crystal; symmetry; theory; ρ0λ product [×10⁻¹⁶ Ω m²]
Ti3Ir2Zn; P4/mmm; ML-r²SCAN; 9.9
GaIr2SrSi; P4/nmm; ML-r²SCAN; 18.2
CoCrP2; Ima2; ML-r²SCAN; 24.1
Mg3La2; P-3m1; ML-r²SCAN+rVV10; 25.3
Rh4PtNi2Ti2Y18; R3m; ML-r²SCAN; 44.5
SnInAg6; P-1; ML-r²SCAN; 12.6
Pt5Y5La4Sr6; R-3m; ML-r²SCAN; 37.1
AuSrSb; P-6m2; ML-r²SCAN+rVV10; 62.7
Zn18Pd6Rh5; Ibam; ML-r²SCAN; 18.0
Zn5In; C2/m; ML-r²SCAN; 8.8
Pt4In10Ta5Hf4; I4/mmm; ML-r²SCAN; 27.8
La2Pd3ZnAs4; P-4m2; ML-r²SCAN; 25.4
Zn8Au2Mn; Immm; ML-r²SCAN; 16.2
GaNi4Ba2Si3; P-4m2; ML-r²SCAN; 13.1
Ga2TaZr3; Fmm2; ML-r²SCAN; 16.2
PtRh2V; Ama2; ML-r²SCAN; 12.0
Pd2RuMg8; C2/m; ML-r²SCAN; 16.0
Sn3Pd9Sr2; C2; ML-r²SCAN; 21.0
Ru3MnSi4; Im-3m; ML-r²SCAN; 14.4
Rh6NbGdCa2; C2/m; ML-r²SCAN; 19.7
Ni12As6P2Ir3Rh; Ibam; ML-r²SCAN; 19.6
In4CdCu; P1; ML-r²SCAN; 12.5
Zr3Sc6Al2Sb2Pd; P4/m; ML-r²SCAN; 26.9
SrCa4Pt; P21/m; ML-r²SCAN; 30.2